Machine-learning estimates (not first-principles results).

1. K6Ca2MgRu4Au16 in P4/mmm, No. 123: ML-r2SCAN meta-GGA formation energy -0.26 eV/atom
2. Ba2MnInSi4Rh2 in P1: ML-r2SCAN meta-GGA formation energy -0.60 eV/atom
3. GdSb15O24 in Pm: ML-r2SCAN meta-GGA formation energy -1.51 eV/atom
4. C26F34Cl2O4S4 in P-1, No. 2: ML-r2SCAN+rVV10 formation energy -1.08 eV/atom
5. PbNpF6 in Fm-3m, No. 225: ML-r2SCAN meta-GGA formation energy -3.37 eV/atom
6. Cu8Sn7Ge7Sb32 in P4/mmm, No. 123: ML-r2SCAN meta-GGA formation energy 0.06 eV/atom
7. CoGa2SiSe6 in C2/c, No. 15: ML-r2SCAN+rVV10 formation energy -0.48 eV/atom
8. V4MoO4 in I4/m, No. 87: ML-DFT (PBEsol) formation energy -1.76 eV/atom
9. Hf6Zr3N in R-3m: ML-r2SCAN meta-GGA formation energy -0.38 eV/atom
10. La6C2OSe3 in C2/m, No. 12: ML-r2SCAN meta-GGA formation energy -1.75 eV/atom
11. Th3RuAsO5 in P4/nmm, No. 129: ML-r2SCAN meta-GGA formation energy -3.25 eV/atom
12. Ti4AlSi7 in P4132: ML-r2SCAN meta-GGA formation energy -0.52 eV/atom
13. NaGdRe4O16·4H2O in P-4n2, No. 118: ML-r2SCANh formation energy -1.70 eV/atom
14. ZrNa2O6 in I4/mmm: ML-r2SCAN+U formation energy -1.68 eV/atom
15. CuZn2AlSe4 in I-4, No. 82: ML-rev-vdW-DF2 formation energy -0.66 eV/atom
16. Hf4SnC2P in P-6m2, No. 187: ML-r2SCAN meta-GGA formation energy -1.04 eV/atom